These calculated values have been blurred a little, so none is exact

* h-BN (space group P63/mmc), Al on B's site next to a vacancy of B: approximate HSE06 (remark: Al_B–v_B(-2) has rearranged away from the named sites) (-/2-) level relative to the valence band maximum 2.81 eV
* diamond-cubic Ge, defect pair of a substitutional C impurity and a substitutional S impurity: approximate HSE06 binding energy E_b ((C_Ge-S_Ge)^• from C_Ge^× + S_Ge^•, isolated defects minus complex) 0.35 eV
* 4H-SiC, defect pair of F incorporated on the C sublattice and Mg incorporated on the Si sublattice: approximate HSE06 binding energy E_b (Fermi energy at mid-gap, isolated defects minus complex) 2.87 eV
* rhombohedral TaLiO3, Mo hopping between interstitial positions, +6 charge state: approximate r2SCAN (remark: In r2SCAN the search met a form with two or more host atoms on other elements' sites, 2.7 eV under the path's top; The lowest form's or the saddle's largest moves, in the smaller cell and then in HSE06, add up to over 0.8 Å, so HSE06's value is less sure) (0 0 1) in-plane migration barrier 4.01 eV
* baddeleyite-type HfO2, defect pair of Si incorporated on the Hf sublattice and an interstitial Li atom: approximate HSE06 binding energy E_b ((Si_Hf-Li_i)^• from Si_Hf^× + Li_i^•, isolated defects minus complex) 0.83 eV
* rutile GeO2, Au hopping between interstitial positions, +1 charge state: approximate r2SCAN migration energy barrier along the [0 0 1] direction 0.04 eV
* α-quartz SiO2, defect pair of Ge incorporated on the Si sublattice and an interstitial F atom: approximate HSE06 (remark: Ge_Si–F_i can rearrange into a lower defect; F_i can rearrange into a lower defect) binding energy E_b (Fermi energy at mid-gap, isolated defects minus complex) 0.24 eV
* C (space group Fd-3m), Cl migration by the interstitial mechanism, diamond-cubic, charge -1: approximate r2SCAN (remark: The program warned of excitonic_instability at the lowest form or on the highest hop, so an electronic state may not be the lowest; At the highest saddle the closed shell isn't the lowest electronic state; If the spin changes on the way, to 2 unpaired electrons, the barrier in r2SCAN could be as low as 2.56 eV; If the spin changes on the way, to 2 unpaired electrons, the barrier in HSE06 could be as low as 2.89 eV) ΔE_m for 3D migration 3.39 eV